Task: estimate the ML-r²SCAN result for CrNi6Ir [P4/mmm, #123].
Answer: ħω_p 4.31 eV

Q: What does ML-r²SCAN give for Fe2Co2Rh3 [Pmma]?
A: The ħω_p is 4.66 eV.

Task: estimate the ML-r²SCAN result for LaIr2Ga3 [Cmcm, #63].
Answer: ħω_p 3.80 eV

Q: What does ML-r²SCAN give for HoCoSb2 [Cmcm]?
A: The ħω_p is 3.31 eV.

Q: What does ML-r²SCAN give for YRh2H2 [Fddd, #70]?
A: The ħω_p is 3.38 eV.

Task: estimate the ML-r²SCAN result for Ti4VRu3 [Pmmm, #47].
Answer: ħω_p 3.50 eV

Q: What does ML-r²SCAN give for La5Yb24 [I-43m, #217]?
A: The ħω_p is 1.03 eV.

Task: estimate the ML-r²SCAN result for HfNiIrZn [F-43m, #216].
Answer: ħω_p 5.17 eV

Q: What does ML-r²SCAN give for Cu4Au3Ga [F-43m, #216]?
A: The ħω_p is 7.36 eV.

Task: estimate the ML-r²SCAN result for TiZn4Au [F-43m, #216].
Answer: ħω_p 3.29 eV

Task: estimate the ML-r²SCAN result for Mg8SnBi2 [C2/m, #12].
Answer: ħω_p 4.57 eV

Q: What does ML-r²SCAN give for CaMgZn2In [Imm2, #44]?
A: The ħω_p is 6.02 eV.